Surrogate-model predictions for possibly hypothetical materials (not calculations).

* Mg2HfO4 (C2/m), (11-1) surface: ML-DFT (r2SCAN) estimated gap at face 4.14 eV
* SrTe (Fm-3m), (100) surface: ML-r²SCAN+rVV10 estimated gap at face 2.09 eV
* Ba$_{2}$HgIrO$_{6}$ (#225), (110) face: ML-DFT (r2SCAN) estimated gap at face 0.28 eV
* Pb2ZnBr6 (P21/c), (010) surface: ML-r²SCAN+rVV10 estimated gap at face 3.50 eV